Estimates from a network trained on simulations for possibly hypothetical materials (not calculations).

[ML-r²SCAN with HSE06's shift] amorphous Sn45Ge40In11Zn4 oxide (remark: a learned potential made the glass; this method failed a lab check): estimated Tauc gap = 2.69 eV
[ML-r2SCAN] Sc5HfAu6 [#71]: plasma frequency = 4.47 eV
[ML-r²SCAN+rVV10] a-H7W93 (density 2.249 g/cm³) (remark: a learned potential made the glass): Young's modulus = 254 GPa
[ML-HSE06, on the structure from r²SCAN+rVV10] Ca4ZnTe5 [I-4]: electronic permittivity = 4.39
[ML-r2SCAN] crystalline CuCo on amorphous HfO2 (remark: a learned potential made the glass): unrelaxed work of separation = 1.24 J/m²
[ML-r2SCAN] CaYSi6Ir8 [#123]: bulk modulus = 212 GPa
[ML-HSE06 with spin–orbit coupling] junction between InGaAs (In content 62.5%) and Cd0.1875Mg0.8125S0.125Se0.875 grown on AlP(001) (remark: this method failed a lab check): hole barrier from the first layer into the second = 1.75 eV
[ML-r2SCAN] Nb3W2Pd [#123]: shear modulus = 63 GPa